Machine-learning estimates, not calculations

formula; theory; remark; work of separation [J m-2]
RbLaO2(10-14) covered by CuCl(110); surrogate r2SCAN+rVV10; -; 0.6
InGaAs2(112) [zincblende (110)] covered by Ni3Sn4(001); surrogate r2SCAN+rVV10; this method failed a lab check: work of separation; 1.2